The numbers that follow are not calculations or measurements: all are machine-learned estimates of what the specified method would give. Some random noise has been added.

Within the surrogate r2SCAN+rVV10 approximation, the impurity-modified work of separation for the W(110)/tugarinovite-type WO2(111) interface with P at 0.88 monolayer coverage (remark: this method has passed no lab check, and failed one on pairs that react) takes the value 0.8 J/m2.
Density functional theory with surrogate r2SCAN+rVV10 puts the relaxed film-substrate work of separation for CuPd(110)/Hf-ended orthorhombic perovskite-type SrHfO3(101) with a sheet density of 7.5e14 C atoms per cm² between film and substrate (remark: this method failed a lab check: a work of adhesion's change between two substrates) at 0.9 J/m2.
The relaxed adhesion energy (work per area to split the interface, minimized over which surface keeps the impurity) obtained with surrogate r2SCAN+rVV10 for the Sn(100)/anti-anatase-type Mo2N(100) boundary decorated with P impurities at 1.2e15 cm⁻² (remark: this method has passed no lab check, and failed one on pairs that react) is 0.7 J/m2.
Property: relaxed separation energy per unit area; system: rutile-type IrO2(110) covered first with 10.0 atoms of F per square nanometre and then with RuAl(110) (remark: not checked against measurements); surrogate r2SCAN value: about 1.0 J/m2.
The relaxed interfacial work of separation for the interface between Co(0001) and tetragonal zirconia-type ZrO2(001) containing 3.9e14 Cl atoms per square centimetre (remark: not checked against measurements), according to surrogate r2SCAN, is 0.2 J/m2.
Note that the surrogate r2SCAN+rVV10 work of separation (relaxed, with the impurity staying on whichever surface gives the lower energy) for Cu(111) on RuO2(110) (rutile structure) with Cl impurities at 1.1e15 cm⁻² between them (remark: this method has passed no lab check, and failed one on pairs that react) is 0.72 J/m².
Surrogate r2SCAN | a film of TiAl(101) on YF3(010) (β-YF3 structure) with H at a coverage of 0.88 ML at the interface (remark: not checked against measurements) | interfacial work of separation | 0.16 J/m²
The film-substrate work of separation (including relaxation, with the impurity remaining on the surface where it is more stable) obtained with surrogate r2SCAN+rVV10 for a layer of Ru(0001) on a substrate of Zr-ended CaZrO3(010) (orthorhombic perovskite structure) with 0.60 ML of F sandwiched between them (remark: this method failed a lab check: a work of adhesion's change between two substrates) is about 1.9 J/m².
Note that the surrogate r2SCAN+rVV10 work of separation (relaxed, with the impurity staying on whichever surface gives the lower energy) for an overlayer of TiN(001) on La-ended X1 oxyorthosilicate-type La2SiO5(010) with 11.3 Cl atoms per square nanometre at the buried interface (remark: this method failed a lab check: a work of adhesion's change between two substrates) is 1.21 J/m².
Method: surrogate r2SCAN+rVV10; property: work of separation after relaxation; structure: the Pb(001)/C40-type TaSi2(10-11) interface after the addition of 5.4 atoms/nm² of S (remark: this method has passed no lab check, and failed one on pairs that react); value: 0.4 J/m2.
What does surrogate r2SCAN give for the relaxed work of separation of the Cr(110)/VSi-ended V3Si(001) (A15 structure) interface after the addition of P at a coverage of 0.67 ML (remark: not checked against measurements)? 3.4 J/m².
